Learned estimates of DFT results for possibly hypothetical materials:

Al₂In₃Ag₅Se₁₀ (#156) by ML-r²SCAN+rVV10 => stiffness matrix element C11 73 GPa
Sc₈P₃Te₄Se (#166) by ML-r²SCAN+rVV10 => solar absorptivity of the opaque material 60.8 %
TaHfAs (#129) by ML-LDA => magnetic moment 0.000 μ_B/atom
ErNb15C8 (C2/m) by ML-GGA-PBEsol => D_calc 8.08 g/cm³
ScGa₂AgTe₆Se (#1), Te interstitial by ML-HSE (remark: further charges may be stable) => (+/0) thermodynamic transition level below the conduction band edge 0.82 eV
Ba₄Pd₃Cu (#140) by ML-r²SCAN+rVV10 => unscreened intraband plasma energy 2.51 eV
La₂MoRu₃ (#166) by ML-r²SCAN+rVV10 => max. atomic moment 0.328 Bohr magnetons
Zr₆Ni₁₆Ga₇ (#140) by ML-r²SCAN => zero-point energy 33.1 meV per atom
Na₅TaS₄Br₂ (#38) by ML-r²SCAN + spin-orbit coupling => SOC-induced spin-splitting parameter α (conduction band) 0.1190 eV Å
CaLaAl₂ (#123) by ML-r²SCAN => energy of the lowest plasmon mode 12.0 eV
Ba₂AgGa₄Al₃ (#115) by ML-r²SCAN => shear sound velocity 2.41 km/s
La₂BiC₃N₆F₃ (#2) by ML-r²SCAN => energy offset of the second conduction band from the first 0.38 eV
Zn₁₆PSb₇N₂₄ (#6) by ML-r²SCANh => estimated band gap with SOC 1.94 eV
GaCrTe₂ (#166) by ML-r²SCAN+rVV10 => resistivity–mean free path product along the best axis 46.2 ×10⁻¹⁶ Ω m²
CrGe2 (Cmcm) by ML-r²SCAN+rVV10 => magnetic moment 0.000 μ_B/atom
Al7Zn4Sn4Au14 (Cmcm) by ML-r²SCAN => spectral reflectance R(λ) at 633 nm 71.9 %
HfTi₁₂Sb₂Te₆ (#6) by ML-r²SCAN => resistivity–mean free path product (ρλ) 35.4 ×10⁻¹⁶ Ω m²
KTlRuRhF₈ (#146) by ML-r²SCAN+U => energy separation to the next valence band of the same spin 0.022 eV
KCN₂H (#76) by ML-r²SCAN => shear sound velocity 2.23 km/s
W₂OsC (#166) by ML-r²SCAN => spectral reflectance R(λ) at 633 nm 58.7 %
MgBeSn2As4 (I-4), Ga on Mg's site by ML-HSE (remark: further charges may be stable) => (+/0) thermodynamic transition level below the conduction band edge 0.00 eV
MgCd2Hg2Te5 (I-4m2) by ML-r²SCAN+rVV10 and r²SCAN => stiffness matrix element C13 37 GPa
Y6Al2Ga10CuAu (C2/m) by ML-r²SCAN => spectral reflectance R(λ) at 650 nm 57.4 %
Ti₃CBi (#63) by ML-r²SCAN => energy of the lowest plasmon mode 17.9 eV